Within ML-r2SCAN, Si<sub>0.55</sub>Sc<sub>0.25</sub>La<sub>0.2</sub>O<sub>1.78</sub> glass (remark: a learned potential made the glass) is found to have a predicted band gap including tail states of 4.44 eV.
Within ML-r2SCAN, Mn<sub>6</sub>Cr<sub>5</sub>V (Cmmm) is found to have a predicted electronic band gap of 0.00 eV.
Se<sub>0.62</sub>Te<sub>0.22</sub>Ge<sub>0.16</sub> glass was studied in ML-r2SCAN+D3 (remark: a learned potential made the glass), where its formation energy equals -0.05 eV/atom.
Within ML-r2SCAN+rVV10, the (10-10) surface of Li7I6Br (R3) (from the bulk band edges) is found to have an ionization potential of 6.81 eV.
Zn<sub>0.92</sub>Ga<sub>0.08</sub>O<sub>x</sub> glass was studied in ML-r2SCAN+rVV10 (remark: a learned potential made the glass), where its volumetric mass density equals 5.46 g/cc.
Within ML-r2SCAN, the (10-11) surface plane of In<sub>2</sub>LiNaSb<sub>8</sub> (R32) (from the bulk band edges) is found to have an ionization potential of 4.51 eV.
a film of Zr<sub>3</sub>Cu<sub>4</sub>Si<sub>2</sub> on InAlP<sub>2</sub>(110) was studied in ML-r2SCAN with HSE06 band edges (remark: this method failed a lab check), where its E<sub>c</sub> − E<sub>F</sub> at the interface equals 0.93 eV.
Within ML-r2SCAN, the (210) surface plane of Zr<sub>2</sub>ScN<sub>3</sub> (Pnma) is found to have a vacuum work function of 2.01 eV.
Within ML-r2SCAN, the (211) surface plane of PbGeAs<sub>2</sub> (I-42d) is found to have a surface energy of 0.37 J/m2.
GaSb(110) on top of RbNdS<sub>2</sub>(10-14), lattice match 2 was studied in ML-r2SCAN+rVV10 (remark: this method failed a lab check), where its ideal work of separation equals 0.35 J/m2.
Within an ML model of a learned potential, silicon aluminum titanium oxynitride glass (Si<sub>0.69</sub>Al<sub>0.25</sub>Ti<sub>0.06</sub>O<sub>1.633</sub>N<sub>0.161</sub>) is found to have a volumetric mass density of 2.43 g/cc.
the La(001)–MgF<sub>2</sub>(100) (rutile type) interface was studied in ML-r2SCAN+rVV10 with HSE06 band edges, where its E<sub>c</sub> − E<sub>F</sub> at the interface equals 1.57 eV.
MoNb<sub>2</sub>O<sub>8</sub> (Cmcm) was studied in ML-HSE06, where its ion-clamped dielectric constant equals 4.79.
Within ML-r2SCAN, Ca<sub>5</sub>Ba<sub>2</sub>O<sub>7</sub> (P6<sub>3</sub>mc) (remark: without LO-TO splitting) is found to have a highest optical phonon frequency at Γ of 552 1/cm.
Within ML-r2SCAN+rVV10, MoSSe monolayer (Se side down) contacted by NbS<sub>2</sub> is found to have an unrelaxed work of separation W<sub>sep</sub> of 0.36 J/m2.
Ru3Be on amorphous HfO2 was studied in ML-r2SCAN (remark: a learned potential made the glass; this method failed a lab check), where its effective work function equals 4.26 eV.
Within ML-r2SCAN, Zr2NiSi (P21/m) is found to have a room-temperature resistivity of 54 uOhm cm.
Si incorporated on the B sublattice (SiB) in ScBO<sub>3</sub> (R-3c) was studied in ML-r2SCAN with HSE06 band edges (remark: further charges may be stable), where its (0/−1) thermodynamic transition level above the valence band edge equals 5.00 eV.
Within ML-HSE06, Tm incorporated on the Ca sublattice (TmCa) in anti-Ruddlesden–Popper Bi<sub>2</sub>Ca<sub>4</sub>O (remark: further charges may be stable; 4f levels left out) is found to have a (+1/0) thermodynamic transition level above the valence band edge of 1.43 eV.
Within ML-r2SCAN, Sn<sub>4</sub>Pt<sub>4</sub>Ca<sub>3</sub> (Immm) is found to have a bare plasma frequency ω<sub>pl</sub> of 4.00 eV.
Within an ML model of a dielectric-dependent hybrid+SOC, the junction between β-(Al<sub>0.375</sub>Ga<sub>0.625</sub>)<sub>2</sub>O<sub>3</sub> and β-Al<sub>0.75</sub>In<sub>0.25</sub>GaO<sub>3</sub> grown on β-Al<sub>0.25</sub>Ga<sub>1.75</sub>O<sub>3</sub>(010) (remark: this method failed a lab check) is found to have a barrier height for holes going from β-Al<sub>0.75</sub>Ga<sub>1.25</sub>O<sub>3</sub> to β-Al<sub>0.75</sub>In<sub>0.25</sub>GaO<sub>3</sub> of 0.00 eV.
B<sub>4</sub>As<sub>3</sub>P (I-42m) was studied in ML-r2SCAN, where its isotope-pure κ<sub>ph</sub> at T = 300 K, averaged over directions (BTE, r2SCAN) equals 308 W/(m K).
The (0001) surface of PbLuO2 (R-3m) was studied in ML-r2SCAN, where its vacuum work function equals 3.54 eV.
Ca<sub>2</sub>VO<sub>7</sub>As (Cm) was studied in ML-r2SCAN, where its modulus of rigidity equals 33.7 GPa.